Estimates for ideal, clean interfaces

According to surrogate r²SCAN+rVV10, Fd-3m HfMo2(110) on F-43m CdSe(110) (remark: this method failed a lab check: work of separation) has a work of interfacial separation of 2.33 J m⁻².